Crystal	Symmetry	System	Functional	Remark	(+1/0) defect level above the top of the valence band [eV]
Ba5Sn2As6	Pbam, #55	O incorporated on the As sublattice (O_{As})	ML-DFT-HSE06	further charges may be stable	0.53
GeC	P63mc, #186	Sb incorporated on the Ge sublattice (Sb_{Ge})	ML-DD-RSH-CAM	further charges may be stable	2.93
Tl2UO4	I4/mmm, #139	O vacancy (V_{O})	ML-DD-RSH-CAM	further charges may be stable	2.67
Ba4Sb6O19	I23	interstitial H	ML-DFT-HSE06	further charges may be stable	2.74
Ag2CdGeTe3Se	Cm	F on Te's site	ML-DFT-HSE06	further charges may be stable	0.65
Ga2ZrO5	C2/m, #12	antisite O on the Ga sublattice (O_{Ga})	ML-DFT-HSE06	further charges may be stable	1.90
luzonite-type In0.25Ga0.75As	-	Ge incorporated on the Ga sublattice (Ge_{Ga})	ML-r²SCAN+rVV10 with HSE06 band edges	further charges may be stable	0.98
zircon-type ErPO4	-	F incorporated on the O sublattice (F_{O})	ML-DFT-HSE06	further charges may be stable; 4f levels left out	4.89
CdSO4	R3, #146	O vacancy (V_{O})	ML-r²SCAN with HSE06 band edges	further charges may be stable	1.53
Cu2HfTe2Se	C2/m, #12	Se vacancy (V_{Se})	ML-DD-RSH-CAM	further charges may be stable	0.31
ordered Ga1.75Al0.25O3	P-1, #2	Si incorporated on the Ga sublattice (Si_{Ga})	ML-DD-RSH-CAM	further charges may be stable	5.93
CaMg(CO3)2	R-3, #148	Cr incorporated on the Mg sublattice (Cr_{Mg})	ML-r²SCAN with HSE06 band edges	further charges may be stable	3.73
MgCd4Te5	I-4m2	Cr on Cd's site	ML-DFT-HSE06	further charges may be stable	0.10
Bi2Mo3O12	P21/c, #14	Ni incorporated on the Mo sublattice (Ni_{Mo})	ML-r²SCAN with HSE06 band edges	further charges may be stable	0.98
Na4Cu2S3	I41/a	Zn on Cu's site	ML-DD-RSH-CAM	further charges may be stable	2.94
Mg15GeSe8S8	Fmm2, #42	Y incorporated on the Mg sublattice (Y_{Mg})	ML-DFT-HSE06	further charges may be stable	2.28
YB3O6	Ibam, #72	Zr incorporated on the Y sublattice (Zr_{Y})	ML-DFT-HSE06	further charges may be stable	4.44
Lu2WO6	P212121, #19	interstitial H (H_{i})	ML-DD-RSH-CAM	further charges may be stable	4.66
BaIn2O4	P21/m, #11	Ga incorporated on the In sublattice (Ga_{In})	ML-DFT-HSE06	further charges may be stable	0.47
K5La2Si4O13F	P21/m, #11	O vacancy (V_{O})	ML-r²SCAN with HSE06 band edges	further charges may be stable	3.05
Rh2O3(II)-type In2O3	-	C incorporated on the O sublattice (C_{O})	ML-r²SCAN with HSE06 band edges	further charges may be stable	2.45
CaMgB14	Imma, #74	Si incorporated on the B sublattice (Si_{B})	ML-DFT-HSE06	further charges may be stable	1.74
RaSi2P2	P42mc, #105	P self-interstitial (P_{i})	ML-r²SCAN+rVV10 with HSE06 band edges	further charges may be stable	0.70
SrAl2O4	P21, #4	Si incorporated on the Al sublattice (Si_{Al})	ML-DFT-HSE06	further charges may be stable	5.87